Ca3Y2ZrTi2Si4O20 in P1 by ML-r2SCAN => distance to the next conduction band 0.05 eV
RbAsSe3 in P21 by ML-r2SCAN+rVV10 => distance to the next conduction band 0.36 eV
Si11H15I6NO3 in P21 by ML-r2SCAN+rVV10 => distance to the next conduction band 0.02 eV
monoclinic C6H6CaCl2As2O in Pc, No. 7 by ML-r2SCAN+rVV10 => distance to the next conduction band 0.01 eV
monoclinic C2H6RbNO4S2 in P2_1/c, No. 14 by ML-r2SCAN+rVV10 => distance to the next conduction band 0.57 eV
AlGa2Hg3Sb3S3 in C2 by ML-r2SCAN+rVV10 => distance to the next conduction band 1.22 eV
monoclinic RuSiP3O11 in Cm, No. 8 by ML-r2SCAN => distance to the next conduction band 0.68 eV
RaCdSn2O6 in Pmn21 by ML-r2SCAN => distance to the next conduction band 3.33 eV
monoclinic pentafluorophosphorane in C2/m, No. 12 by ML-r2SCAN+rVV10 => distance to the next conduction band 2.17 eV
orthorhombic AuAsSe2 in Pnma, No. 62 by ML-r2SCAN+rVV10 => distance to the next conduction band 0.05 eV
Na2LaReN4 in Pmn21 by ML-r2SCAN => distance to the next conduction band 0.04 eV
orthorhombic RbAsO(SiO4) in Pna2_1, No. 33 by ML-r2SCAN => distance to the next conduction band 0.58 eV